Estimated by a model fitted to DFT

ML-estimated hybrid DFT (HSE06) run on 4H-SiC, I diffusing interstitially, q = -1 finished: migration barrier = 1.37 eV